Estimated by a model fitted to DFT

With estimated HSE06, we obtain for a complex of a Ca substitutional on Hf and a Na substitutional on Hf in baddeleyite-type hafnium oxide a binding energy (isolated defects minus complex) for neutral pair from neutral constituents of 1.13 eV.
Calculations on a complex of a B substitutional on Zn and a B substitutional on Zn in ZnO (zinc oxide) with ML-estimated HSE06 yield a binding energy (isolated defects minus complex) for neutral pair from neutral constituents of -0.13 eV.
Calculations on a complex of a Br substitutional on As and an interstitial O atom in GaAs (gallium arsenide) with estimated HSE06 yield a binding energy (isolated defects minus complex) for neutral pair from neutral constituents of 0.34 eV.
With ML-HSE06, we obtain for a complex of an Al substitutional on Hf and a P substitutional on Zr in HfZrO4 (HZO) in Pc (compositionally ordered alloy) (remark: shallow levels aren't counted) a charge-state transition level (2−/4−) referenced to the VBM of 5.07 eV.
Calculations on vacancy-assisted diffusion of substitutional As on Al sites in AlN (aluminum nitride) (q=-3) with ML-predicted r2SCAN yield a migration barrier of 2.66 eV.
With ML-predicted HSE06, we obtain for a complex of an Al substitutional on Si and a Sc substitutional on Si in zinc-blende SiGe (compositionally ordered alloy) (remark: shallow levels aren't counted) a charge-state transition level (−/2−) referenced to the VBM of 0.25 eV.
Calculations on a complex of a C substitutional on Ga and an Y substitutional on Ga in GaN (gallium nitride) with ML-HSE06 yield a binding energy (isolated defects minus complex) for C_Ga^+ + Y_Ga^0 + e⁻ ⇌ (C_Ga-Y_Ga)^0 of 0.75 eV.
With ML-predicted HSE06, we obtain for a complex of substitutional Ga and substitutional O in cubic diamond (carbon) a binding energy (isolated defects minus complex) for Ga_C^- + O_C^+ ⇌ (Ga_C-O_C)^0 of 4.22 eV.
With ML-HSE06, we obtain for a complex of a Cu substitutional on Y and a missing Y atom in cubic yttrium oxide in Ia-3 a binding energy (isolated defects minus complex) for Cu_Y^- + v_Y^3- ⇌ (Cu_Y-v_Y)^4- of -0.04 eV.
Calculations on Ge_i migration in AlAs (aluminum arsenide) (q=0) with ML-predicted r2SCAN yield a migration barrier of 0.96 eV.
With ML-estimated HSE06, we obtain for a complex of a Fe substitutional on Zr and a Mg substitutional on Zr in monoclinic zirconia in P21/c (remark: shallow levels aren't counted) a charge-state transition level (−/3−) referenced to the VBM of 1.81 eV.
Calculations on C on N's site next to Cl on N's site in h-BN in P63/mmc with surrogate HSE06 (remark: shallow levels aren't counted) yield a charge-state transition level (+/0) referenced to the VBM of 4.51 eV.
Calculations on a complex of a Na substitutional on Al and a S substitutional on O in alpha-alumina in R-3c with ML-predicted HSE06 yield a binding energy (isolated defects minus complex) for Na_Al^+ + S_O^2+ ⇌ (Na_Al-S_O)^3+ of 4.55 eV.
With ML-HSE06, we obtain for a complex of a Hf substitutional on Zn and a missing Te atom in ZnTe (zinc telluride) a binding energy (isolated defects minus complex) for Hf_Zn^2+ + v_Te^2+ ⇌ (Hf_Zn-v_Te)^4+ of -1.29 eV.
Calculations on a complex of an interstitial Be atom and an interstitial F atom in sphalerite (zinc sulfide) with ML-predicted HSE06 yield a binding energy (isolated defects minus complex) for neutral pair from neutral constituents of 2.49 eV.
With ML-r2SCAN, we obtain for Mo_i migration in rutile germanium dioxide (q=+1) a migration barrier of 1.47 eV.
With ML-r2SCAN, we obtain for N_i migration in 3C-silicon carbide (q=-1) a migration barrier of 2.43 eV.
With ML-estimated HSE06, we obtain for F on O's site next to Sc on Be's site in wurtzite BeO in P63mc a binding energy (isolated defects minus complex) for n-type limit, EF = Ec of 2.44 eV.
With estimated HSE06, we obtain for Li on In's site next to interstitial O in bixbyite In2O3 in Ia-3 a binding energy (isolated defects minus complex) for Li_In^0 + O_i^2+ ⇌ (Li_In-O_i)^2+ of 2.06 eV.
Calculations on a complex of a Ca substitutional on Zn and a Ti substitutional on Ga in InGaZnO4 (IGZO) in P2/m (compositionally ordered alloy) with ML-estimated HSE06 yield a binding energy (isolated defects minus complex) for neutral pair from neutral constituents of 0.1 eV.
With estimated HSE06, we obtain for N_i migration in β-gallium oxide (q=+5) a migration barrier of 1.7 eV.
With surrogate r2SCAN, we obtain for vanadium migration by the interstitial mechanism in Si3N4 in P63/m (β-phase, charge +3) a migration barrier of 0.73 eV.
Calculations on a complex of substitutional Zn and an interstitial vanadium atom in Si (silicon) with estimated HSE06 yield a binding energy (isolated defects minus complex) for Zn_Si^- + vanadium_i^2+ ⇌ (Zn_Si-vanadium_i)^+ of 1.96 eV.
With ML-estimated HSE06, we obtain for a complex of a Ba substitutional on Al and a Fe substitutional on Al in rhombohedral perovskite lanthanum aluminate a binding energy (isolated defects minus complex) for Ba_Al^- + Fe_Al^0 ⇌ (Ba_Al-Fe_Al)^- of 0.17 eV.
Calculations on a complex of a Ti substitutional on Sc and a missing Sc atom in cubic scandium oxide with ML-HSE06 yield a binding energy (isolated defects minus complex) for Ti_Sc^+ + v_Sc^3- ⇌ (Ti_Sc-v_Sc)^2- of 1.12 eV.
With ML-predicted HSE06, we obtain for a complex of an I substitutional on As and a P substitutional on B in cubic boron arsenide (remark: shallow levels aren't counted) a charge-state transition level (2+/0) referenced to the VBM of 1.34 eV.
Calculations on a vacancy of La next to interstitial Cu in hexagonal La2O3 in P-3m1 with estimated HSE06 (remark: shallow levels aren't counted) yield a charge-state transition level (0/−) under the CBM of 3.96 eV.
Calculations on a complex of a Be substitutional on Ca and an interstitial N atom in cubic calcium fluoride with ML-estimated HSE06 yield a binding energy (isolated defects minus complex) for Be_Ca^0 + N_i^- ⇌ (Be_Ca-N_i)^- of 1.02 eV.